Approximate values from a learned model for real and hypothetical materials (not calculations)

1. amorphous Si24.6Al7.4Y3.2O64.9: an ML model of a learned potential mass density (ρ) 2.53 g/cm^3